Surrogate-model predictions

ML-predicted HSE06 gives substitutional Cr on the C sublattice diffusing with a C vacancy, q = +3 in SiC (P63mc) (4H) a migration enthalpy of 5.16 eV.